# Properties predicted by machine learning for known or invented materials (not simulated directly)

ML-r2SCAN+U gives Rb5LiNbSbF14 (No. 123) a bulk modulus B0 of 30.5 GPa.